ML estimates for known or invented materials.

compound; symmetry; case; theory; result
Cu1 Ir2 Zn3; Cmmm, #65; -; ML-r²SCAN; Poisson coefficient 0.321
Ag1 Ga12 O1 Se15 Y1; P2₁, #4; at 300 K; ML-r²SCAN; coherences' conductivity κ_C as a percentage of total lattice thermal conductivity 19.1
As4 Ge1 Si1 Zn2; I-4, #82; at 300 K; ML-r2SCAN+rVV10; mode-heat-capacity-weighted average anharmonic linewidth as a percentage of frequency 0.59
Ba1 Ga4 Pt1; Pmma, #51; -; ML-r²SCAN; mean sound speed 2.11 km s⁻¹
Ba3 Hg4 S9 Zn2; P1, #1; at 300 K; ML-r²SCAN; isochoric volumetric heat capacity 1.49 MJ/(m³ K)
Ag1 As1 Sr1; P-6m2, #187; -; ML-r2SCAN+rVV10; Fermi-level density of states 0.0199 per eV per atom
S1 Si2; Cmcm, #63; -; ML-r²SCAN; minimum lattice thermal conductivity κ_min 0.94 W/(m K)
Pt5InTe; P4/mmm; -; ML-r²SCAN; optical dielectric constant (real part, 633 nm) -9.3